# Values estimated by a neural network for materials that may not exist (not simulated directly)

ML-r²SCAN run on Ti3Ga6Ni2Pd2Rh3 [Amm2] finished: permittivity at 633 nm (ε1) = 3.8
ML-r2SCAN shifted to the HSE06 gap run on Tl2TiTe3O12 [R-3m] finished: refractive index at 589 nm = 2.08
ML-r2SCAN+rVV10 run on KAuS [Cmcm, orthorhombic] finished: Debye temperature = 150 K
ML-r²SCAN run on MgAg3RhAu3 [P4/nmm] finished: density = 12.9 g/cm³
ML-r2SCAN shifted to the HSE06 gap run on strontium tetrahydroborate [Pbcn, orthorhombic] finished: onset of direct absorption at 1 per μm = 7.28 eV
ML-r2SCAN+U run on CuMn2F9 [P-3m1] finished: largest atomic moment = 3.08 μB
ML-r2SCAN+U run on Ca3Re2IrO12 [P3, trigonal] finished: density = 6.14 g/cm³
ML-r²SCAN run on ordered Sc0.2In0.8N [F-43m, cubic] finished: zero point energy = 63.2 meV/atom
ML-r²SCAN run on LaGe8 [I4/mmm] finished: colour CIELAB (L*) = 87.2
ML-r²SCAN run on TiAu6Sn [P4/mmm] finished: interband ε2 (3 eV) = 15.6
ML-r2SCAN+rVV10 run on HgTeSe2 [P21/c, monoclinic] finished: volume = 29.3 Å³ per atom
ML-r2SCAN+rVV10 run on Cs2HgSb4S8 [P-1] finished: distance to the next valence band = 0.036 eV
ML-r²SCAN run on Li9In2Ru3F42 [C2, monoclinic] finished: predicted band gap with spin-orbit coupling = 0.63 eV
ML-r2SCAN+U run on Fe3Mo2O8 [P-1, triclinic] finished: longitudinal sound speed = 6.58 km/s
ML-r²SCAN run on Y6Mg5Ga [Cmmm, orthorhombic] finished: daylight through a 10 nm film = 27.0 %
ML-r²SCAN run on MoIr3 [P-6m2, hexagonal] finished: cohesive energy = 7.01 eV/atom